Q: What does ML-r²SCAN give for Ge at infinite dilution in hexagonal Nb [P6_3/mmc, #194]?
A: The solution energy E_sol (elemental solute reference) is -1.12 eV.